Estimates for ideal, clean interfaces

Crystal; Method; Interfacial work of separation [J m-2]
I4/mcm W5Si3(101) on P63/mmc Os(0001); estimated r2SCAN+rVV10; 5.52
P63/mmc Be(0001)/P63/mmc Ru(0001) junction; estimated r2SCAN+rVV10; 4.81